A fitted model's guesses (not first-principles results)

formula; functional; remark; static dielectric constant
a-Hf12.8Ge8.6Ga7.3Sn5.9O65.5; ML-r²SCAN; a learned potential made the glass; 13.5
a-Ti–Ca–Al–O–N (20.3 at.% Ti, 14.5 at.% Ca, 6.6 at.% Al, 45 at.% O and 13.4 at.% N); ML-r²SCAN; a learned potential made the glass; 18.3
a-Ti28.3Ba7.5O64.2; ML-r²SCAN; a learned potential made the glass; 24.3
a-GeSbS (atomic ratio Ge:Sb:S = 14:29:57); ML-r²SCAN; a learned potential made the glass; 14.7
a-Sn19.7Al7.6Si7.3O65.4; ML-r²SCAN; a learned potential made the glass; 11.0
a-B26.5Zn9.1Mg7.8O56.6; ML-r²SCAN; a learned potential made the glass; 6.65
a-FeAlNH (atomic ratio Fe:Al:N:H = 48:29:16:7, ρ = 2.690 g/cm³); ML-r²SCAN; a learned potential made the glass; 14.2
a-Zn24.7Ga20.2O55.1; ML-r²SCAN; a learned potential made the glass; 12.0
a-Y27.3Sc7.2W3.4O62; ML-r²SCAN; a learned potential made the glass; 19.2
a-SiN:H (44 at.% Si, 36 at.% N and 20 at.% H, ρ = 2.402 g/cm³); ML-r²SCAN; a learned potential made the glass; 8.5
amorphous As20Si9Te58Se13; ML-r²SCAN; a learned potential made the glass; 20.1
amorphous Fe62Ba17Nb15Ga6 oxide; ML-r²SCAN; a learned potential made the glass; 15.3